# A fitted model's guesses (not calculations)

Calculations on monoclinic ordered Na0.5Li0.5Cs2NSO3 in P21, No. 4 with ML-r2SCAN yield a static k value of 7.9. Calculations on PbTiO3/Ba0.5Pb0.5TiO3 on SrTiO3(001) with an ML model of a dielectric-dependent hybrid+SOC (remark: this method failed a lab check) yield a conduction band step from PbTiO3 to Ba0.5Pb0.5TiO3 of -0.08 eV. With ML-r2SCAN, we obtain for the (130) tetragonal ordered Sc2Ga2.5Al0.5 surface in P4/m, No. 83 a surface energy per unit area of 1.32 J/m^2. With ML-r2SCAN, we obtain for the interface between crystalline HfAlC2 and ZrO2, with 7 interfacial O atoms per nm² (remark: a learned potential made the glass; this method failed a lab check) an effective work function (EWF) of 4.30 eV. With ML-r²SCAN+rVV10, we obtain for melt-quenched amorphous H38O56Si6 (mass density 2.476 g cm⁻³) (remark: a learned potential made the glass) an energy of formation of -1.35 eV per atom. With ML-HSE06, we obtain for triclinic Ba6Al2O9 in P-1, No. 2 a predicted bandgap energy of 4.68 eV. Calculations on Sb2SiTe4 in R32 with ML-r²SCANh yield an E_form of 0.00 eV per atom. Calculations on Au and Ca on each other's sites in Ca3Pd8Au in R3m (charge: 0) with ML-r2SCAN yield a formation energy of a close antisite pair of 1.08 eV. Calculations on a solid solution of chlorine in aluminum at a temperature of 450 K with ML-r2SCAN yield a grain-boundary segregation free energy ΔG_seg of -1.41 eV. Calculations on triclinic LaBe4Fe2BiO10 in P1, No. 1 with ML-r²SCAN+U yield a compression modulus of 148 GPa. With ML-r2SCAN, we obtain for monoclinic HgBa2S3 in Cc, No. 9 an isotope-pure κ_ph at room temperature, averaged over directions (BTE, r2SCAN) of 0.71 W m-1 K-1. Calculations on Sr3Ru in C2/m with ML-r2SCAN yield a plasma energy ħω_p (r2SCAN) of 2.15 eV. Calculations on tetragonal CdIn2SnAs4 in I-42m, No. 121 with ML-r²SCAN+rVV10 yield a predicted bandgap energy of 0.04 eV. Calculations on trigonal Cu7AuSe12 in P3121, No. 152 with ML-r²SCAN+rVV10, from the Fermi surface yield a ⟨ω_p⟩ of 2.36 eV. Calculations on a ZnTe(100) [F-43m]/Bi2O2Se(103) [I4/mmm] stack with ML-r²SCAN+rVV10 with HSE06 band edges yield a valence band step from Bi2O2Se to ZnTe of 1.09 eV. With ML-r2SCAN, we obtain for Co5GaZn4 in P4/mmm a compression modulus of 148 GPa. With ML-r²SCAN+rVV10, we obtain for melt-quenched amorphous Ge0.82C0.11H0.07 (mass density 2.440 g cm⁻³) (remark: a learned potential made the glass) a modulus of elasticity of 110 GPa. With ML-r2SCAN, we obtain for the point defect V_Pt^{×} in orthorhombic CaPtGe in Imm2, No. 44 (in the platinum-rich limit) a formation enthalpy of 2.23 eV. With ML-r2SCAN, we obtain for a neutral Mg vacancy in LaEuMg4 in F-43m (Mg-rich) a formation enthalpy of 1.13 eV. With ML-r²SCAN+rVV10, we obtain for amorphous Y74Zr26 oxide (remark: a learned potential made the glass) an energy of formation of -3.77 eV per atom. Calculations on rhombohedral ordered Si0.75Ge0.25S in R3, No. 146 with ML-r²SCAN+rVV10 yield a shear modulus of 19.8 GPa. Calculations on GaN with a SiO0.8N0.8 overlayer with ML-r²SCAN with hybrid band edges (remark: a learned potential made the glass; this method failed a lab check) yield a ΔE_c (Si1O0.8N0.8 minus GaN) of 3.03 eV. With ML-r²SCAN+rVV10, we obtain for TiSi2(010) [Fddd] covered by Fe(110) [Im-3m] (remark: this method failed a lab check) a work of separation (WoS) of 3.94 J/m^2. Calculations on a film of ScRh on Si(111), with interfacial P with ML-r²SCAN with HSE06 band edges (remark: this method failed a lab check) yield an electron injection barrier of 0.30 eV. With ML-r2SCAN, we obtain for trigonal Hf11Mn2I8Ir3 in P3m1, No. 156 a compression modulus of 38.9 GPa. Calculations on orthorhombic YVGeHS4 in Amm2, No. 38 with ML-r2SCAN yield an electronic contribution to the dielectric constant from r2SCAN of 8.9. With ML-r²SCAN+rVV10 with HSE06 band edges, we obtain for the Ca2N/1L arsenene contact (remark: this method failed a lab check) an electron injection barrier of 0.56 eV. Calculations on the (110) cubic Ru2CuGa surface in Fm-3m, No. 225 with ML-r2SCAN yield a work function Φ of 4.84 eV. Calculations on the interface of CaSn0.25Ti0.75O3 with BaZr0.5Ti0.5O3 (substrate: Ba0.5Sr0.5TiO3(001)) with an ML model of a dielectric-dependent hybrid+SOC (remark: this method failed a lab check) yield a conduction band step from CaSn0.25Ti0.75O3 to BaZr0.5Ti0.5O3 of 0.13 eV. With ML-r²SCAN with hybrid band edges, we obtain for 4H-SiC with a Ga0.9Nb0.1O1.6 overlayer (remark: a learned potential made the glass; this method failed a lab check) a ΔE_c (Ga0.9Nb0.1O1.6 minus 4H-SiC) of -0.67 eV. With ML-vdW-DF-cx, we obtain for tetragonal SiV2S9 in I-4, No. 82 an E_form of -0.56 eV per atom. With ML-r2SCAN, we obtain for triclinic Mg4HfGa3 in P-1, No. 2 a shear modulus of 33.2 GPa.